Au$_2$Ni$_3$Si (11$\bar{2}$0) surface [P6$_3$/mmc, hexagonal] | ML-r²SCAN | work function Φ: 4.84 eV
Y$_5$Si$_3$ (112) surface [I4/mcm, tetragonal] | ML-r²SCAN | work function Φ: 2.79 eV
Y$_2$CuSi (11$\bar{2}$0) surface [R3m, rhombohedral] | ML-r²SCAN | work function Φ: 3.25 eV
Ru2TaAl [Fm-3m], (001) surface | ML-r²SCAN | work function Φ: 3.83 eV
InSn$_2$Sb$_3$ (101) surface [I4/mmm, tetragonal] | ML-r²SCAN | work function Φ: 4.42 eV
Mg5Hf7Zr2C14 [C2/m], (101) surface | ML-r²SCAN | work function Φ: 3.91 eV
Sc$_4$Sb$_2$PSe (111) surface [Pbcm, orthorhombic] | ML-r²SCAN | work function Φ: 3.75 eV
LiAg (100) surface [Fd$\bar{3}$m, cubic] | ML-r²SCAN | work function Φ: 3.27 eV